## Pd2Ga [C2/m, monoclinic]
ML-r2SCAN results
interband ε2 (0.5 eV): 48

## ThGeGa [P-62m, hexagonal]
ML-r2SCAN results
interband ε2 (0.5 eV): 65

## GaCu5Sn2 [P4/mmm, tetragonal]
ML-r2SCAN results
interband ε2 (0.5 eV): 60

## Ca2PtSn6 [P-3m1]
ML-r2SCAN results
interband ε2 (0.5 eV): 79

## Pd2Ga3Au4 [C2/m, monoclinic]
ML-r2SCAN results
interband ε2 (0.5 eV): 84

## TaTi3Ni2 [Fmm2, orthorhombic]
ML-r2SCAN results
interband ε2 (0.5 eV): 110

## Ag3Sn3Te4Ru2S6 [Pca21, orthorhombic]
ML-r2SCAN+rVV10 results
interband ε2 (0.5 eV): 5.9

## NbSnB4 [P6/mmm, hexagonal]
ML-r2SCAN results
interband ε2 (0.5 eV): 35.1

## Th2Ni2Al [P-3c1]
ML-r2SCAN results
interband ε2 (0.5 eV): 81

## La3MnAs6Pt4Au6 [P3]
ML-r2SCAN results
interband ε2 (0.5 eV): 48

## CsCuTiTe3 [Cmcm, orthorhombic]
ML-r2SCAN+rVV10 results
interband ε2 (0.5 eV): 8.1

## TiPt2InLa [P4/nmm, tetragonal]
ML-r2SCAN results
interband ε2 (0.5 eV): 62

## La2Co4Sn3Ge [P-4m2, tetragonal]
ML-r2SCAN results
interband ε2 (0.5 eV): 52

## Ti2HfSn [P4/mmm, tetragonal]
ML-r2SCAN results
interband ε2 (0.5 eV): 62

## Ac4Bi7Sb [Cmce, orthorhombic]
ML-r2SCAN+rVV10 results
interband ε2 (0.5 eV): 60

## Zr4PdGe [P4/mcc, tetragonal]
ML-r2SCAN results
interband ε2 (0.5 eV): 85

## Ti4LuSn [P4/mcc]
ML-r2SCAN results
interband ε2 (0.5 eV): 49

## Mg4Zn3In4 [P2/m, monoclinic]
ML-r2SCAN results
interband ε2 (0.5 eV): 153

## Ba3Rh2Sn3 [Cmcm, orthorhombic]
ML-r2SCAN results
interband ε2 (0.5 eV): 50

## Sc2CoCuPt [P4mm, tetragonal]
ML-r2SCAN results
interband ε2 (0.5 eV): 41.9

## KSnSb4Au3 [F-43m, cubic]
ML-r2SCAN+rVV10 results
interband ε2 (0.5 eV): 33.6

## YRh3Ge2 [Imma, orthorhombic]
ML-r2SCAN results
interband ε2 (0.5 eV): 39.0

## Sr2PtNi2 [C2/m]
ML-r2SCAN results
interband ε2 (0.5 eV): 43.6

## La6ZnIn5 [P-62m, hexagonal]
ML-r2SCAN results
interband ε2 (0.5 eV): 39.0

## AlZn8Cu3Au32 [C2/m, monoclinic]
ML-r2SCAN results
interband ε2 (0.5 eV): 113

## Nb4ZnGa9 [Cmmm, orthorhombic]
ML-r2SCAN results
interband ε2 (0.5 eV): 37.8

## Ba2Ag4Ga3Al [P-4m2, tetragonal]
ML-r2SCAN results
interband ε2 (0.5 eV): 69

## AgZn2GaTe4 [Pm, monoclinic]
ML-r2SCAN results
interband ε2 (0.5 eV): 1.79

## Ce2Ta2AlAg3Pt [Fmmm, orthorhombic]
ML-r2SCAN results
interband ε2 (0.5 eV): 66

## Nb4RuPt3 [I4/mmm, tetragonal]
ML-r2SCAN results
interband ε2 (0.5 eV): 52

## Y6AlSe4 [Cmcm]
ML-r2SCAN+rVV10 results
interband ε2 (0.5 eV): 62

## CrBe4Ga [P-3m1, trigonal]
ML-r2SCAN results
interband ε2 (0.5 eV): 36.1